{"formula": "tetragonal SrHfNbIr2", "sg": "I-4m2, No. 119", "xc": "ML-r2SCAN", "Debye velocity [km s⁻¹]": 2.3}
{"formula": "monoclinic Ca2Zn2BrF7", "sg": "P2_1/m, No. 11", "xc": "ML-r2SCAN shifted to the HSE06 gap", "index of refraction for c-polarized light (589 nm)": 1.6}
{"formula": "monoclinic NiAgTe", "sg": "Pm, No. 6", "xc": "ML-r2SCAN", "Im ε_inter at ħω = 1 eV": 15}
{"formula": "Ba4MnGe2O10", "sg": "F222", "xc": "ML-HSE06", "volume magnetization μ_0M [T]": 0.01}
{"formula": "rhombohedral K2Na2HgSb2", "sg": "R-3m, No. 166", "xc": "ML-r2SCAN+rVV10 shifted to the HSE06 gap", "photon energy at which the direct absorption coefficient reaches 10 μm⁻¹ [eV]": 2.2}
{"formula": "cubic CdZn3S4", "sg": "P-43m, No. 215", "xc": "ML-HSE06", "bandgap calculated with spin–orbit coupling (SOC) [eV]": 2.9}
{"formula": "monoclinic La6CTe5", "sg": "C2/m, No. 12", "xc": "ML-r2SCAN+rVV10", "solar absorptivity of the opaque material [%]": 65}
{"formula": "monoclinic C6H9NI3P", "sg": "P2_1/c, No. 14", "xc": "ML-r2SCAN+SOC", "r²SCAN bandgap including SOC [eV]": 2.0}
{"formula": "orthorhombic Sr2Ga2O5", "sg": "Ima2, No. 46", "case": "neutral missing gallium atom, Ga-rich", "xc": "ML-r2SCAN", "defect formation energy (no ionic relaxation) [eV]": 10}
{"formula": "Fr2ZrH6", "sg": "Fm-3m", "xc": "ML-r2SCAN+rVV10", "electron effective mass for density of states calculations [mₑ]": 3}
{"formula": "KGeI3", "sg": "Pm-3m", "xc": "ML-r2SCAN+rVV10", "estimated min. direct gap (incl. SOC) [eV]": 0.2}
{"formula": "Ba4ThMo2O12", "sg": "R-3m", "xc": "ML-r2SCAN", "cell volume per atom [Å³ per atom]": 15}
{"formula": "Ba2CaWO6", "sg": "C2/m", "xc": "ML-r2SCAN", "magnetic moment [μB/atom]": 0.00}
{"formula": "orthorhombic Sc4TiIn", "sg": "Cmmm, No. 65", "xc": "ML-r2SCAN", "max. plasma freq. [eV]": 2.3}
{"formula": "triclinic CoReO4Cl", "sg": "P-1, No. 2", "xc": "ML-r2SCAN+U+rVV10", "magnetic moment [μB/atom]": 0.00}
{"formula": "tetragonal Ca4BiTe2Cl", "sg": "I4/mmm, No. 139", "xc": "ML-r2SCAN+rVV10 shifted to the HSE06 gap", "refractive index at 589 nm": 3.0}